Estimates, from a fitted model

# ML-estimated Young modulus [gigapascals]; ML-estimated thermal conductivity [W/(m K)]
LaZrTaC4N (Fm-3m): 298 13.7
Ta2SeN: 162 13.7
SmMn2Ge1.93Si0.07: 141 2.91
Ta4Ti6AlNi (P63/mmc): 148 8.5
HfTi2: 116 17.8
Ti0.253Hf0.8Al1.938Si0.009: 201 25.2
Ti0.4Ca0.6SnN2: 194 5.5
Ti2Sn0.99Cu0.01C: 215 31.8
PtB2 (platinum diboride): 242 40.7
Nb1.85Ta0.15O5: 163 2.19
Zr0.11Ta0.89C: 514 36.3
MoNbTi: 152 28.3
Si0.82Ge0.18Hf: 238 20.1
Hf3Ti2In2Ge3: 176 8.8
Ti2IrS: 204 8.4
AuRh: 158 58